Estimated by a model fitted to DFT

Formula, Symmetry, System, Functional, Remark, Result
HZO, "Pc, No. 7", "Si-P pair (Si_{Zr}–P_{Zr}), ordered alloy", ML-predicted HSE06, shallow levels aren't counted, E(1+/2+) - E_VBM 0.87 eV
cubic yttria, -, Hf-As pair (Hf_{Y}–As_{O}), ML-estimated HSE06, -, E_bind (positive = bound) for neutral pair from neutral constituents 3.27 eV
monoclinic zirconium dioxide, -, vanadium in an interstitial position adjacent to Sr replacing Zr, ML-predicted HSE06, -, E_bind (positive = bound) for (Sr_{Zr}–vanadium_{i})³⁻ from Sr_{Zr}²⁻ + vanadium_{i}¹⁻ 0.05 eV
bixbyite indium(III) oxide, -, C-C pair (C_{i}–C_{In}), ML-estimated HSE06, shallow levels aren't counted, E(1+/3+) - E_VBM 2.16 eV
wurtzite ZnO, P63mc, As on Zn's site next to interstitial Zn, surrogate HSE06, shallow levels aren't counted, E_CBM - E(1+/2+) 0.42 eV
cuprite copper(I) oxide, -, "interstitial Mo diffusion, 3+ charge state", ML-estimated r²SCAN, -, migration barrier 0.9 eV
cubic diamond (carbon), -, Be-Be pair (Be_{C}–Be_{C}), ML-estimated HSE06, -, E_bind (positive = bound) for (Be_{C}–Be_{C})³⁻ from Be_{C}²⁻ + Be_{C}¹⁻ -1.48 eV
aluminum nitride, -, N-Zn pair (N_{i}–Zn_{Al}), ML-estimated HSE06, -, E_bind (positive = bound) for (Zn_{Al}–N_{i})⁴⁻ from Zn_{Al}¹⁻ + N_{i}³⁻ -1.28 eV